Approximate values from a learned model for possibly hypothetical materials.

crystal  space group  method  remark  result
monoclinic RbSnSbTe₃  P2₁/m  ML-DD-r2SCANH with spin-orbit coupling  -  predicted electronic band gap 0.95 eV
C14H17P3O4  P-1  ML-r2SCAN+rVV10  -  predicted electronic band gap 3.99 eV
Td-WTe₂ contact to ML Bi₂Te₃  -  ML-r2SCAN+rVV10  -  rigid work of separation 0.25 J m-2
β-Al1.25In0.25Ga0.5O3/β-Al0.25Ga1.75O3 on β-Ga2O3(001)  -  an ML model of a dielectric-dependent hybrid + spin-orbit coupling  this method failed a lab check  band offset CBM(β-Al₀.₂₅Ga₁.₇₅O₃) − CBM(β-Al₁.₂₅In₀.₂₅Ga₀.₅O₃) -0.46 eV